These calculated values have been blurred a little, so none is exact

[approximate r2SCAN] TiO2 [P42/mnm], interstitial Ga atom with charge +3, rutile: rate-limiting migration barrier (along [0 0 1]) = 0.04 eV